Estimated by a model fitted to DFT

ML-predicted r2SCAN+rVV10 predicts that rhombohedral NaHoS₂(0001) deposited on tetragonal Bi₂OS₂(001) has a work of separation of 0.32 J/m².

ML-predicted r2SCAN+rVV10 predicts that antifluorite Ir₂P(111) deposited on cubic Ir(111) has a work of separation of 4.19 J/m².

ML-predicted r2SCAN+rVV10 predicts that Fm-3m Cu(110) on Pm-3n Nb3Au(110) has a work of separation of 4.32 J/m².

ML-predicted r2SCAN+rVV10 gives B2 TiRe(100) deposited on cubic SrHg(111) a work of separation of 2.42 J/m².

ML-predicted r2SCAN+rVV10 predicts that Fd-3m LiGa(110) on Pm-3n V3Sb(110) has a work of separation of 3.27 J/m².

ML-predicted r2SCAN+rVV10 gives fcc Ac(111) deposited on tetragonal Li₂CN₂(101) (remark: this method failed a lab check: work of separation) a work of separation of 0.56 J/m².

ML-predicted r2SCAN+rVV10 predicts that fcc Pb(111) deposited on tetragonal CdAs₂(100) (remark: this method failed a lab check: work of separation) has a work of separation of 0.79 J/m².

ML-predicted r2SCAN+rVV10 gives Fm-3m Co2MnSi(110) on F-43m CuBr(110) (remark: this method failed a lab check: work of separation) a work of separation of 1.3 J/m².

ML-predicted r2SCAN+rVV10 predicts that Zr(0001) on Na2O(110) (antifluorite structure) (remark: this method failed a lab check: a work of adhesion's change between two substrates) has a work of separation of 1.86 J/m².

ML-predicted r2SCAN+rVV10 predicts that orthorhombic PdGe(011) deposited on triclinic CaGe₂O₅(101̄) (remark: this method failed a lab check: work of separation) has a work of separation of 1.19 J/m².

ML-predicted r2SCAN+rVV10 gives tetragonal AlInAs₂(001) [zincblende (100)] deposited on tetragonal HfO₂(001) a work of separation of 0.56 J/m².

ML-predicted r2SCAN+rVV10 gives P42/mnm RuO2(100) on P63/mmc BaAgP(10-10) (remark: this method failed a lab check: work of separation) a work of separation of 1.43 J/m².

ML-predicted r2SCAN+rVV10 gives tetragonal AgLaOS(001) deposited on antiperovskite Na₃OCl(100) a work of separation of 1.17 J/m².

ML-predicted r2SCAN+rVV10 predicts that TiAl(101) on TiC(110) (rock salt structure) (remark: this method has passed no lab check, and failed one on pairs that react) has a work of separation of 4.47 J/m².

ML-predicted r2SCAN+rVV10 gives Nb₂O₅(100) (B-type pentoxide structure) with a CuPd(110) overlayer (remark: this method failed a lab check: a work of adhesion's change between two substrates) a work of separation of 1.08 J/m².

ML-predicted r2SCAN+rVV10 gives cubic CoSi(111) deposited on L21 Co₂MnAl(111) a work of separation of 4.56 J/m².

ML-predicted r2SCAN+rVV10 gives CaO(110) (rock salt structure) with a Pt(111) overlayer (remark: this method failed a lab check: a work of adhesion's change between two substrates) a work of separation of 1.85 J/m².

ML-predicted r2SCAN+rVV10 gives Cr(110) on In2O3(11−20) (corundum structure) (remark: this method failed a lab check: a work of adhesion's change between two substrates) a work of separation of 3.43 J/m².

ML-predicted r2SCAN+rVV10 gives cubic BaZrO₃(100) deposited on monoclinic ZrSe₃(001) a work of separation of 0.45 J/m².

ML-predicted r2SCAN+rVV10 predicts that tetragonal Hf₂Ge(211) deposited on TaN(101̄1) [P6̄2m] has a work of separation of 3.82 J/m².

ML-predicted r2SCAN+rVV10 predicts that monoclinic Ni₃Sn₄(201̄) deposited on fcc Cu(110) has a work of separation of 2.48 J/m².

ML-predicted r2SCAN+rVV10 gives rhombohedral Pt₂Te₃(0001) deposited on tetragonal Nb₄O₅(101) a work of separation of 1.15 J/m².

ML-predicted r2SCAN+rVV10 predicts that CsCl-type LiTl(100) deposited on tetragonal TaO₂(100) has a work of separation of 1.28 J/m².

ML-predicted r2SCAN+rVV10 predicts that cubic Co₂MnGa(110) deposited on hexagonal InGaO₃(0001) (remark: this method failed a lab check: work of separation) has a work of separation of 1.86 J/m².

ML-predicted r2SCAN+rVV10 predicts that orthorhombic GaO₂H(100) deposited on cubic PbTe(100) has a work of separation of 0.42 J/m².

ML-predicted r2SCAN+rVV10 gives hexagonal Sm(0001) deposited on L12 ScRh₃(111) a work of separation of 3.62 J/m².

ML-predicted r2SCAN+rVV10 predicts that orthorhombic FeAl₆(100) deposited on fcc Th(100) has a work of separation of 2.66 J/m².

ML-predicted r2SCAN+rVV10 gives fluorite CaF₂(111) deposited on hexagonal ZnS(0001)B a work of separation of 0.38 J/m².

ML-predicted r2SCAN+rVV10 gives tetragonal FePt(001) deposited on hexagonal TlInS₂(101̄0) (remark: this method failed a lab check: work of separation) a work of separation of 1.82 J/m².

ML-predicted r2SCAN+rVV10 gives CaTiO₃(100) (orthorhombic perovskite structure) with a Ta(110) overlayer (remark: this method failed a lab check: a work of adhesion's change between two substrates) a work of separation of 2.12 J/m².

ML-predicted r2SCAN+rVV10 predicts that cubic YPt₃(110) deposited on hexagonal WN(0001) has a work of separation of 5.29 J/m².

ML-predicted r2SCAN+rVV10 gives Fm-3m LaS(100) on I-4 Zr3Te(100) a work of separation of 1.73 J/m².